ML estimates (not first-principles results)

| crystal | symmetry | theory | birefringence in the long-wavelength limit |
|---|---|---|---|
| Ag5La5S3Se5Te2 | R-3m | ML-r2SCAN+rVV10 shifted to the HSE06 gap | 0.05 |
| Fe3Sn2O4F6 | C2/m | ML-r2SCAN+U shifted to the HSE06 gap | 0.07 |
| BiP4O10 | P21/m | ML-r2SCAN+rVV10 shifted to the HSE06 gap | 0.06 |
| O6PaRbTe | P1 | ML-r2SCAN shifted to the HSE06 gap | 0.06 |